Predictions of a model fitted to DFT:

| compound | symmetry | system | method | remark | result |
|---|---|---|---|---|---|
| SrPdAu | P-62m | (20-21) surface | ML-r2SCAN | - | adsorption energy of S by r2SCAN -1.9 eV |
| a-Al2O3/Cd3Ti interface, interfacial oxygen 2 nm⁻² | - | - | ML-r2SCAN | a learned potential made the glass | unrelaxed work of separation 1.9 J/m² |
| Rh(111)/CaTiO3(100) | - | - | ML-r2SCAN+rVV10 with HSE06 band edges | - | electron barrier 0.4 eV |
| hexagonal CrPdGe3 | P63/mmc | - | ML-r2SCAN | - | mean linear thermal expansion at 300 K 16 ppm/K |
| In0.75Al0.25As0.8125P0.1875/GaAs1−xPx (x = 0.25) heterojunction, (001) orientation, at the in-plane lattice constant of GaAs | - | - | ML-HSE06 with spin–orbit coupling | this method failed a lab check | hole barrier from the first layer into the second 0.1 eV |
| monoclinic In3BiS4 | Cc | - | ML-r2SCAN and r2SCAN+rVV10 | - | electronic permittivity 10 |
| LiNi4Si | Cmmm | - | ML-r2SCAN | - | formation energy -0.3 eV/atom |
| amorphous TiO2–WO3–ZrO2 (43 mol% TiO2, 32 mol% WO3, 25 mol% ZrO2) | - | - | ML-r2SCAN+rVV10 | a learned potential made the glass | formation energy -3.0 eV/atom |